Within ML-r2SCAN, Mg$_{5}$Zn$_{24}$Ir$_{4}$Pt$_{15}$ in P6$_{3}$/mmc is found to have a bare Drude plasma energy of 3.79 eV.

Within ML-r2SCAN, Pd$_{3}$Ni in I4/mmm is found to have a bare Drude plasma energy of 5.73 eV.

LaCo$_{3}$Si$_{2}$ in Imma was studied in ML-r2SCAN, where its bare Drude plasma energy equals 2.57 eV.

Within ML-r2SCAN, Ca$_{2}$Pd$_{3}$CuGe$_{4}$ in P-4m2 is found to have a bare Drude plasma energy of 5.40 eV.